Surrogate-model predictions

Task: estimate the ML-estimated HSE06 result for a Fe interstitial paired with an extra, interstitial Li atom in silicon (remark: shallow levels aren't counted).
Answer: energy of the +2/+1 transition above the valence band top 0.31 eV

Task: estimate the estimated HSE06 result for the 1NN complex of interstitial Ni with a single Ca atom replacing Zr in monoclinic ZrO2.
Answer: complex binding energy with E_F at mid-gap 0.91 eV

Task: estimate the ML-estimated HSE06 result for the Mn_Al substitutional defect directly beside the Si-on-Al substitution in θ-Al2O3 [C2/m].
Answer: energy released by the reaction Mn_Al(0) + Si_Al(+1) → Mn_Al–Si_Al(+1) 0.1 eV

Q: What does ML-HSE06 give for B on Al's site next to Ta on Al's site in 2H-AlN?
A: The binding energy (positive if they attract) (Fermi level at mid-gap) is 0.28 eV.